Estimates for ideal, clean interfaces

Crystal & Method & Remark & Work of separation [J/m²] \\
\hline
F-43m ZnSe(110) on P213 RuSi(100) & estimated r²SCAN+rVV10 & - & 1.13 \\
Pnma LaRhO$_{3}$(001)/Pnma Sb$_{2}$Se$_{3}$(101) interface & estimated r²SCAN+rVV10 & - & 0.8 \\
I4$_{1}$/a BaMoO$_{4}$(001)/I$\bar{4}$2d CaGeN$_{2}$(001) interface & estimated r²SCAN+rVV10 & - & 1.78 \\
C2/m Sr$_{2}$Ru$_{3}$O$_{10}$(100)/Pmmn Cu$_{3}$Sn(100) interface & estimated r²SCAN+rVV10 & - & 1.33 \\
I4/mmm Ba$_{2}$PbO$_{4}$(001)/P$\bar{4}$m2 AlInAs$_{2}$(001) [zincblende (100)] interface & estimated r²SCAN+rVV10 & - & 1.11 \\
Fm-3m Ag(100) on Fd-3m LaPt2(100) & estimated r²SCAN+rVV10 & - & 2.46 \\
Pm$\bar{3}$m LaSn$_{3}$(100)/R$\bar{3}$m Tl$_{2}$O(0001) interface & estimated r²SCAN+rVV10 & this method failed a lab check: work of separation & 0.8 \\
I4/mcm Pt$_{3}$Ge(101)/R$\bar{3}$ La$_{4}$Ti$_{3}$O$_{12}$(0001) interface & estimated r²SCAN+rVV10 & this method failed a lab check: work of separation & 1.29 \\
P-3m1 HfS2(0001) on P-31m InSiTe3(0001) & estimated r²SCAN+rVV10 & - & 0.26 \\
Fm$\bar{3}$m Ni(100)/P4$_{2}$/mnm Ti$_{2}$N(111) interface & estimated r²SCAN+rVV10 & - & 4.63 \\
Sr(111) in contact with HfO$_{2}$(001) (baddeleyite structure) & estimated r²SCAN+rVV10 & this method failed a lab check: a work of adhesion's change between two substrates & 1.5 \\
C2/m Ni$_{3}$Sn$_{4}$(20$\bar{1}$)/P4/mmm CuAu(110) interface & estimated r²SCAN+rVV10 & - & 2.23 \\
Fm$\bar{3}$m Pt(111)/R32 Ni$_{3}$Se$_{2}$(01$\bar{1}$2) interface & estimated r²SCAN+rVV10 & - & 2.07 \\
Au(111) in contact with ZrN(110) (rock salt structure) & estimated r²SCAN+rVV10 & this method has passed no lab check, and failed one on pairs that react & 2.88 \\
P6/mmm NdGa$_{2}$(10$\bar{1}$1)/Fd$\bar{3}$m C(110) interface & estimated r²SCAN+rVV10 & this method failed a lab check: work of separation & 3.28 \\
R$\bar{3}$m PdCoO$_{2}$(01$\bar{1}$2)/Pnma Ca$_{2}$Ge(001) interface & estimated r²SCAN+rVV10 & this method failed a lab check: work of separation & 1.87 \\